# Approximate values from a learned model for real and hypothetical materials (not calculations)

At the ML-r2SCAN+rVV10 level, amorphous In0.52Si0.18Hf0.16Sn0.14Ox (remark: a learned potential made the glass) shows a gravimetric density of 6.5 g/cm³.

At the ML-r2SCAN+rVV10 level, Ta(110) (Im-3m)/CaAl4O7(100) (C2/c) (remark: this method failed a lab check) shows an ideal work of separation of 1.3 J/m^2.

At the ML-DFT (r2SCAN) level, Zn2RuSi (C2/m) shows a bulk modulus B of 153 GPa.

According to ML-r2SCAN with HSE06's shift, amorphous Ge–As–Te–Se (52 at.% Ge, 15 at.% As, 4 at.% Te and 29 at.% Se) (remark: a learned potential made the glass; this method failed a lab check) has a predicted Tauc gap of 0.5 eV.